BaPbSi₃O₉ (C2/m, No. 12), neutral barium vacancy defect, Ba-rich limit | ML-r²SCAN | ΔM_tot 1.74 μB
Ba₃AlSb₃ (barium aluminum antimonide) (Cmce, No. 64), neutral barium vacancy defect, Ba-rich limit | ML-r2SCAN+rVV10 | ΔM_tot 0.00 μB
Sr₄Ga₂O₇ (strontium gallium oxide) (P2₁/c, No. 14), neutral oxygen vacancy defect, O-rich limit | ML-r²SCAN | ΔM_tot 0.00 μB
BaZn3(BO3)2F2 (P-3), neutral F vacancy, F-rich | ML-r²SCAN | ΔM_tot 0.97 μB
AgAuHg intermetallic (P3m1, No. 156), neutral silver vacancy defect, Ag-rich limit | ML-r²SCAN | ΔM_tot 0.00 μB
Li₂MnB₅O₁₀ (P2₁/c, No. 14), neutral oxygen vacancy defect, O-rich limit | ML-r2SCAN+U | ΔM_tot 0.90 μB
RbBa₇Sc₄Nb₄O₂₄ (P4̄m2, No. 115), neutral oxygen vacancy defect, O-rich limit | ML-r²SCAN | ΔM_tot -0.21 μB
MgCo2P2 (P-3m1), neutral P vacancy, P-rich | ML-r²SCAN | ΔM_tot 0.00 μB
Cu₂BeGeS₄ (Pmn2₁, No. 31), neutral sulfur vacancy defect, S-rich limit | ML-r²SCAN | ΔM_tot 0.00 μB
SrFe₂O₄ (strontium iron oxide) (I4₁/a, No. 88), neutral oxygen vacancy defect, O-rich limit | ML-r2SCAN+U | ΔM_tot 0.00 μB
SiO₂ (P3₁21, No. 152), neutral oxygen vacancy defect, O-rich limit | ML-r²SCAN | ΔM_tot 0.00 μB
Cu3Ge (C2/m), neutral Cu vacancy, Cu-rich | ML-r²SCAN | ΔM_tot 0.00 μB
Ni₂₁Zn₈ intermetallic (I4₁/a, No. 88), neutral nickel vacancy defect, Ni-rich limit | ML-r²SCAN | ΔM_tot -0.33 μB
Ga₆Pb₄O₁₇ (gallium lead oxide) (P2/c, No. 13), neutral lead vacancy defect, Pb-rich limit | ML-r²SCAN | ΔM_tot 0.02 μB
Bi₁₂SnO₂₀ (bismuth tin oxide) (I23, No. 197), neutral bismuth vacancy defect, Bi-rich limit | ML-r²SCAN | ΔM_tot 1.00 μB
K₂ZnSiS₄ (Pmn2₁, No. 31), neutral zinc vacancy defect, Zn-rich limit | ML-r²SCAN | ΔM_tot 0.00 μB
Sr₂Fe₂O₅ (strontium iron oxide) (Pnma, No. 62), neutral oxygen vacancy defect, O-rich limit | ML-r2SCAN+U | ΔM_tot -0.01 μB
Ni6Cu2N (Fm-3m), neutral Cu vacancy, Cu-rich | ML-r²SCAN | ΔM_tot 0.12 μB
V₉Bi₄Rh₅ intermetallic (Pm3̄n, No. 223), neutral vanadium vacancy defect, V-rich limit | ML-r²SCAN | ΔM_tot 1.73 μB
LaRaSbO (P4/nmm, No. 129), neutral radium vacancy defect, Ra-rich limit | ML-r²SCAN | ΔM_tot 0.00 μB
SrMg₂N₂ (strontium magnesium nitride) (P3̄m1, No. 164), neutral magnesium vacancy defect, Mg-rich limit | ML-r²SCAN | ΔM_tot 1.94 μB
SrNi₂ intermetallic (Fd3̄m, No. 227), neutral strontium vacancy defect, Sr-rich limit | ML-r²SCAN | ΔM_tot 0.04 μB
NiInGe (I41/acd), neutral Ni vacancy, Ni-rich | ML-r²SCAN | ΔM_tot 0.00 μB
Ba₂SrLi₃F₁₄ (barium strontium lithium fluoride) (C2/c, No. 15), neutral barium vacancy defect, Ba-rich limit | ML-r²SCAN | ΔM_tot 0.21 μB